These calculated values have been blurred a little, so none is exact.

For the Ge–vacancy complex (Ge<sub>Si</sub>–V<sub>Si</sub>) in 4H-silicon carbide (remark: Ge_Si–v_Si(0) can rearrange into a lower defect; Ge_Si–v_Si can rearrange into a lower defect; v_Si can rearrange into a lower defect), we find the approximate HSE06 E<sub>b</sub> (neutral pair from neutral constituents, isolated defects minus complex) to be about 0.2 eV.
Turning to Hf on Y's site next to Hf on Y's site in cubic Y2O3 (Ia-3), the approximate HSE06 E<sub>b</sub> (neutral pair from neutral constituents, isolated defects minus complex) amounts to about 0.0 eV.
Here the E<sub>b</sub> (neutral pair from neutral constituents, isolated defects minus complex) for the C–Hf complex (C<sub>O</sub>–Hf<sub>Ga</sub>) in monoclinic gallia is given by approximate HSE06 as 0.0 eV.
For the E<sub>b</sub> (neutral pair from neutral constituents, isolated defects minus complex) for Al on Ga's site next to S on O's site in beta-Ga2O3 (C2/m), the approximate HSE06 value is -0.06 eV.
When the Al–Sb complex (Al<sub>Ge</sub>–Sb<sub>Ge</sub>) in alpha-germanium is treated with approximate HSE06, the E<sub>b</sub> (neutral pair from neutral constituents, isolated defects minus complex) is 1.22 eV.
